Rough figures, taken from calculations and perturbed at random

approximate HSE06 gives S substituting for O and Ba occupying one Hf site on neighbouring sites in monoclinic HfO2 an association energy for Ba_Hf(-2) + S_O(0) → Ba_Hf–S_O(-2) of 0.39 eV.